# A fitted model's guesses for known or invented materials

When Li on Zn's site in Zn2TeS [I-42d] is calculated with ML-r²SCAN, against HSE06's band edges, the ionization energy of the deepest defect level, measured from the nearer band edge is 0.319 eV.